Estimated by a model fitted to DFT

Crystal & Method & Remark & Work of separation [J/m²] \\
\hline
K2HgO2(110) covered by ZrGe(010) & surrogate r2SCAN+rVV10 & this method failed a lab check: work of separation & 1.92 \\
Fm-3m Au(111) on P-31m Ta2N(0001) & surrogate r2SCAN+rVV10 & - & 4.35 \\
InGaO3(0001) covered by NiTe2(0001) & surrogate r2SCAN+rVV10 & this method failed a lab check: work of separation & 0.33 \\
Ag(001) on Ti-ended Ti2AlN(0001) (211 MAX structure) & surrogate r2SCAN+rVV10 & this method has passed no lab check, and failed one on pairs that react & 3.3 \\
monoclinic ZrO2(11-1) covered by Y2GeO5(10-1) & surrogate r2SCAN+rVV10 & - & 1.65 \\
CuAu(101)/ZrO2-terminated BaZrO3(001) interface & surrogate r2SCAN+rVV10 & this method failed a lab check: a work of adhesion's change between two substrates & 1.08 \\
PtSn2(110) covered by Tc(10-11) & surrogate r2SCAN+rVV10 & - & 3.2 \\
YSi(010) covered by Al(110) & surrogate r2SCAN+rVV10 & - & 2.08 \\
Na(110) on YSi(111) (CrB structure) & surrogate r2SCAN+rVV10 & this method has passed no lab check, and failed one on pairs that react & 0.83 \\
Pbcn Mo2C(111) on Pm-3m TbMg(100) & surrogate r2SCAN+rVV10 & - & 3.45 \\
I4/mmm Y2BiO2(001) on P42/mnm RuO2(110) & surrogate r2SCAN+rVV10 & - & 3.37 \\
P213 PtAl(100) on F-43m GaAs(100) & surrogate r2SCAN+rVV10 & this method failed a lab check: work of separation & 1.61 \\
Ir(110) covered by ScAl3(110) & surrogate r2SCAN+rVV10 & - & 5.18 \\
R-3m B(01-12) on Fm-3m Tl2PtCl6(100) & surrogate r2SCAN+rVV10 & - & 1.12 \\
P4/mmm TaRu(110) on P63/mmc Zr2InN(0001) & surrogate r2SCAN+rVV10 & - & 4.54 \\
FeP2(101) covered by Y3Ge5(011) & surrogate r2SCAN+rVV10 & this method failed a lab check: work of separation & 2.36 \\
AuZn(110) covered by CoSi2(110) & surrogate r2SCAN+rVV10 & - & 2.57 \\
Sr2TiO4(001) covered by KTaO3(110) & surrogate r2SCAN+rVV10 & - & 0.74 \\
SrF2(110) covered by Pd(100) & surrogate r2SCAN+rVV10 & this method failed a lab check: work of separation & 0.65 \\
Fm-3m LaS(100) on P42/mnm TaO2(100) & surrogate r2SCAN+rVV10 & - & 1.17 \\
Ni2In3(01-11) covered by LaS(100) & surrogate r2SCAN+rVV10 & - & 1.33 \\
P4/mmm FeNi(001) on R-3c Ti2O3(11-20) & surrogate r2SCAN+rVV10 & - & 2.78 \\
RbNdS2(10-14) covered by Pb(111) & surrogate r2SCAN+rVV10 & this method failed a lab check: work of separation & 0.41 \\
BaGeF6(11-20) covered by LaSeF(0001) & surrogate r2SCAN+rVV10 & - & 0.67 \\